These calculated values have been blurred a little, so none is exact

According to approximate HSE06, Zr migration by the interstitial mechanism in Y3Al5O12 (Ia-3d) (garnet, charge +2) (remark: At the highest saddle the closed shell isn't the lowest electronic state; If the spin changes on the way, to 2 unpaired electrons, the barrier in r2SCAN could be as low as 1.94 eV; If the spin changes on the way, to 2 unpaired electrons, the barrier in HSE06 could be as low as 2.12 eV) has a migration barrier (in all three dimensions) of 2.24 eV. According to approximate HSE06, interstitial K atoms with charge +1 in diamond has a migration barrier (in all three dimensions) of 2.36 eV.